Surrogate-model predictions

## 2H-AlN, Se atom occupying a N lattice site neighboring a Ni interstitial
surrogate HSE06 hybrid DFT results
binding energy Eb (positive = bound) for (Se_{N}-Ni_{i})^+ formed from Se_{N}^+ + Ni_{i}^0: 0.27 eV

## c-Si, substitutional Be atom neighboring a substitutional In atom
ML-estimated HSE06 hybrid DFT results
binding energy Eb (positive = bound) for (Be_{Si}-In_{Si})^2- formed from Be_{Si}^2- + In_{Si}^0: 0.43 eV